{"compound": "BaPd2Al2", "space_group": "Pbcm", "system": "(102) surface", "method": "ML-r2SCAN", "γ_surf [J/m^2]": 0.94}
{"compound": "Pd9BiSb2", "space_group": "P4/mmm", "method": "ML-r2SCAN", "free-carrier plasma frequency [eV]": 3.69}
{"compound": "amorphous Hf50Ta19Al17Si14 oxide", "method": "ML-r²SCAN+rVV10", "remark": "a learned potential made the glass", "energy of formation from the elements [eV/atom]": -3.38}
{"compound": "orthorhombic Tb4La5", "space_group": "Fmmm, #69", "method": "ML-r2SCAN", "remark": "4f levels left out", "predicted Eg [eV]": 0.00}
{"compound": "monoclinic CsNbS3", "space_group": "P21, #4", "method": "ML-r²SCAN+rVV10", "predicted Eg [eV]": 1.01}
{"compound": "rhombohedral AgCrF6 (101) surface", "space_group": "R-3, #148", "method": "ML-r²SCAN+U", "ionisation energy [eV]": 8.59}
{"compound": "trigonal W2Co3Zr (0001) surface", "space_group": "P-3m1, #164", "method": "ML-RPBE", "γ_surf [J/m^2]": 2.14}
{"compound": "Cs6Na2PaCoGe9", "space_group": "P-1", "system": "(100) surface", "method": "ML-RPBE", "E_ads(C) from RPBE [eV]": 3.67}
{"compound": "orthorhombic BaGdAuSe3", "space_group": "Cmcm, #63", "system": "Fr dopant on a Ba site", "method": "ML-HSE06", "remark": "further charges may be stable", "acceptor ionization energy (0/-) [eV]": 0.01}
{"compound": "Na2TiCdBr8", "space_group": "P-1", "method": "ML-r²SCAN+rVV10", "me* [m_0]": 4.7}
{"compound": "amorphous SiO2/HfO2 with an oxide layer of 75% Ga and 25% V", "method": "ML-r2SCAN", "remark": "a learned potential made the glass; this method failed a lab check; the HfO2 is largely crystalline", "ΔVt [V]": 0.076}
{"compound": "LaGa0.75Sc0.25O3/Ba0.5Sr0.5Zr0.25Ti0.75O3 (substrate: LaAlO3(001))", "method": "an ML model of a dielectric-dependent hybrid + SOC", "remark": "this method failed a lab check", "barrier height for electrons going from LaGa0.75Sc0.25O3 to Ba0.5Sr0.5Zr0.25Ti0.75O3 [eV]": -2.84}
{"compound": "triclinic Ca3La3CuNiAu6", "space_group": "P-1, #2", "method": "ML-r²SCAN, quasi-harmonic to first order", "direction-averaged linear expansion coefficient αL(300 K) computed with the r2SCAN functional [×10⁻⁶ K⁻¹]": 15.2}
{"compound": "orthorhombic ScLaO3", "space_group": "Ibca, #73", "system": "neutral O vacancy, at the O-rich extreme", "method": "ML-r2SCAN", "E_f [eV]": 6.63}
{"compound": "monoclinic ScZr7N8", "space_group": "C2/m, #12", "method": "ML-r²SCAN+rVV10", "bulk modulus K [GPa]": 264}
{"compound": "monoclinic Fe3LiAs4 (10-1) surface", "space_group": "Pm, #6", "method": "ML-RPBE", "CO adsorption energy (RPBE) [eV]": -1.20}
{"compound": "cubic EuRu", "space_group": "Pm-3m, #221", "method": "ML-PBEsol", "room-temperature resistivity [uOhm cm]": 17.1}
{"compound": "monoclinic SrRh2Ge4", "space_group": "P21/c, #14", "method": "ML-r2SCAN", "predicted Eg [eV]": 0.00}
{"compound": "cubic ZrRu(100) on top of tetragonal Ca2ZnN2(001)", "method": "ML-r²SCAN+rVV10 with HSE06 band edges", "remark": "this method failed a lab check", "barrier height ΦBn [eV]": 0.55}
{"compound": "monoclinic Y2ScInO6", "space_group": "P21/c, #14", "system": "absolute temperature 300 K", "method": "ML-r2SCAN", "κL (isotopically pure) [W/mK]": 3.5}
{"compound": "Nb17Si12", "space_group": "I-43m", "method": "ML-r2SCAN", "predicted Eg [eV]": 0.00}
{"compound": "tetragonal K2ZrAs2O6", "space_group": "P4/mmm, #123", "method": "ML-r²SCAN and PBEsol", "electronic contribution to the dielectric constant": 3.61}
{"compound": "BaTi5O11", "space_group": "P21/c", "system": "Cl on O's site, in the growth that favours it most", "method": "ML-r²SCAN with HSE06 band edges", "remark": "further charges may be stable", "formation energy (EF = Eg/2) [eV]": 0.48}
{"compound": "InGaAs (In content 75%)/Al0.9375Ga0.0625As0.0625Sb0.9375 (substrate: InP(001))", "method": "ML-HSE06 + SOC", "remark": "this method failed a lab check", "barrier height for holes going from In0.75Ga0.25As to Al0.9375Ga0.0625As0.0625Sb0.9375 [eV]": -0.37}
{"compound": "orthorhombic Zn2MgO3", "space_group": "Pmmn, #59", "system": "Mg diffusion via vacancies, ion charge: 2, path: the easiest", "method": "ML-HSE06 on a learned potential's paths", "migration energy [eV]": 1.73}
{"compound": "orthorhombic LaPb3O (130) surface", "space_group": "Cmcm, #63", "method": "ML-r2SCAN", "γ_surf [J/m^2]": 0.37}
{"compound": "melt-quenched amorphous La–Si–O–N (37.9 at.% La, 5.7 at.% Si, 32.7 at.% O and 23.7 at.% N)", "method": "ML-r²SCAN with HSE06's shift", "remark": "a learned potential made the glass; this method failed a lab check", "predicted optical band gap Eg from the Tauc plot [eV]": 2.96}
{"compound": "amorphous Sn45Ga28Zn27 oxide", "method": "ML-r²SCAN+rVV10", "remark": "a learned potential made the glass", "E-modulus [GPa]": 120}
{"compound": "Sr9Ge3N2", "space_group": "P-3m1", "system": "(01-11) surface", "method": "ML-r2SCAN", "γ_surf [J/m^2]": 0.58}
{"compound": "monoclinic BaCa5Mg3Cu3", "space_group": "P21/m, #11", "method": "ML-r2SCAN", "free-carrier plasma frequency [eV]": 2.80}
{"compound": "amorphous SiO2/HfO2 with an oxide layer of 75% Ce and 25% Eu", "method": "ML-r2SCAN", "remark": "a learned potential made the glass; this method failed a lab check; the HfO2 is largely crystalline", "ΔVt [V]": -0.465}
{"compound": "melt-quenched amorphous Hf–Ge–O–N (31.6 at.% Hf, 6 at.% Ge, 36.8 at.% O and 25.6 at.% N)", "method": "ML-r²SCAN+rVV10", "remark": "a learned potential made the glass", "energy of formation from the elements [eV/atom]": -2.61}